Surrogate-model predictions

When monoclinic TiS3(001) covered by tetragonal RbAlF4(001) is calculated with ML-predicted r²SCAN+rVV10, the work of separation (WoS) is 0.1 J/m2.
When cubic PbS(100) covered by body-centered tetragonal In(101) is calculated with ML-predicted r²SCAN+rVV10 (remark: this method failed a lab check: work of separation), the work of separation (WoS) is 0.6 J/m2.
When hexagonal TaB2(10-12) covered by cubic MgAu(110) is calculated with ML-predicted r²SCAN+rVV10, the work of separation (WoS) is 2.4 J/m2.
When I4/mcm CoSn2(101) on Pnma Nb2C(100) is calculated with ML-predicted r²SCAN+rVV10, the work of separation (WoS) is 2.9 J/m2.
When the Pb(001)/NaCl(110) interface is calculated with ML-predicted r²SCAN+rVV10 (remark: this method failed a lab check: a work of adhesion's change between two substrates), the interfacial cleavage energy is 0.3 J/m2.
We ran ML-predicted r²SCAN+rVV10 on rhombohedral HgIn(10-14) covered by β-WP2(021) and found that its work of separation (WoS) is 1.4 J/m2.
When scheelite-type CaZnF4(001) covered by orthorhombic Bi2SiO5(100) is calculated with ML-predicted r²SCAN+rVV10, the work of separation (WoS) is 1.7 J/m2.
When palmierite-type Sr3V2O8(0001) covered by fcc Au(111) is calculated with ML-predicted r²SCAN+rVV10 (remark: this method failed a lab check: work of separation), the work of separation (WoS) is 0.6 J/m2.